Predictions of a model fitted to DFT for real and hypothetical materials.

Crystal  Symmetry  Case  Theory  Remark  Formation energy with Fermi level in mid gap [eV]
Na8P2Te  I41md  P vacancy, in the growth that favours it most  ML-r²SCAN with HSE06 band edges  further charges may be stable  0.44